- Cu2ZrF7 (space group P21/c): ML-HSE predicted bandgap energy 0.07 eV
- Rb4Be2Sn2Ge2Te11 (space group P-1, triclinic): ML-DD-r2SCANH with spin-orbit coupling predicted bandgap energy 1.98 eV
- K3SnCl5 (space group P21/c, monoclinic): an ML model of an optimally tuned hybrid with spin-orbit coupling predicted bandgap energy 5.66 eV
- Cr15Ta16O84(SO4) (space group R3m, rhombohedral): ML-HSE predicted bandgap energy 3.21 eV
- Rh3(PO4)4 (space group P21/c): ML-HSE predicted bandgap energy 0.21 eV
- Fe5Pu(PO4)6 (space group P1): ML-HSE predicted bandgap energy 2.13 eV
- Ba36Sb2As15N24 (space group C2/m, monoclinic): ML-HSE predicted bandgap energy 0.13 eV
- Ag2CdGeSe2Te2 (space group C2, monoclinic): ML-G0W0 with spin-orbit coupling predicted bandgap energy 0.68 eV
- Cu3Fe4AuO8 (space group R-3m, rhombohedral): ML-PBE0 predicted bandgap energy 2.19 eV
- CsPdPu2S4 (space group Cmcm): ML-HSE predicted bandgap energy 0.00 eV
- In2ZrF7 (space group P21/c, monoclinic): ML-HSE predicted bandgap energy 3.02 eV
- NaMgAl3GeSi2O12 (space group C2, monoclinic): ML-HSE predicted bandgap energy 6.03 eV